ML-r²SCAN gives the (331) face of rock-salt NiO an ionization energy of 4.93 eV.
ML-r2SCAN+rVV10 predicts that the (10-1) face of SrCu₂F₈ (C2/m) has an ionization energy of 9.18 eV.
ML-r2SCAN+rVV10 predicts that the (110) face of SrTaVO₆ (Pmc2₁) has an ionization energy of 6.93 eV.
ML-r2SCAN+rVV10 gives the (010) surface of RbLaZnTe3 (Cmcm) an ionization energy of 3.60 eV.
ML-r2SCAN+U gives the (100) face of RbFeO₂ (P2₁) an ionization energy of 3.54 eV.
ML-r²SCAN predicts that the (100) surface of CdI2 (Pnma) has an ionization energy of 6.51 eV.
ML-r²SCAN predicts that the (10-1) face of K₂HgH₄ (P2₁/m) has an ionization energy of 4.57 eV.
ML-r²SCAN gives the (010) face of NiAs₂O₆ (Pbcn) an ionization energy of 8.05 eV.
ML-r2SCAN+rVV10 gives the (11-1) face of Pa(C₂O₄)₂·2H₂O (C2/c) an ionization energy of 6.50 eV.
ML-r²SCAN predicts that the (110) face of Co₂HfO₄ (Fd-3m) has an ionization energy of 4.57 eV.
ML-r²SCAN gives the (111) face of Sr₃N₂ (Ia-3) an ionization energy of 1.99 eV.
ML-r²SCAN gives the (0001) face of BePdBr₆ (P-31c) an ionization energy of 7.28 eV.
ML-r²SCAN predicts that the (10-1) face of C₁₄H₁₅NO₂ (P-1) has an ionization energy of 5.15 eV.
ML-r2SCAN+rVV10 predicts that the (111) face of Sn₂OIF (Ama2) has an ionization energy of 5.43 eV.
ML-r2SCAN+rVV10 predicts that the (100) surface of Ag2ZnSiTe2S2 (C2) has an ionization energy of 5.03 eV.
ML-r2SCAN+D4 gives the (10-1) surface of Gd2Te2Se (P21/m) an ionization energy of 5.27 eV.
ML-r²SCAN gives the (110) face of Ca₅Lu₆O₁₄ (Cmc2₁) an ionization energy of 4.95 eV.
ML-r²SCAN gives the (01-12) surface of Ba3SnO (R-3) an ionization energy of 1.95 eV.
ML-r²SCAN predicts that the (001) face of Sr₄Sm₄Ga₃AlO₁₆ (P4mm) (remark: 4f levels left out) has an ionization energy of 4.59 eV.
ML-r²SCAN gives the (100) face of Ag₃NbS₄ (C2) an ionization energy of 5.59 eV.
ML-r2SCAN+rVV10 predicts that the (010) face of AsOF₃ (Pnma) has an ionization energy of 10.01 eV.
ML-r2SCAN+rVV10 gives the (001) face of NbOI₃ (C2) an ionization energy of 6.13 eV.
ML-r2SCAN+rVV10 predicts that the (001) face of Zn₃Hg₇Se₆S₄ (P-1) has an ionization energy of 5.68 eV.
ML-r2SCAN+rVV10 gives the (110) face of Al₂SiTe (I-42d) an ionization energy of 5.13 eV.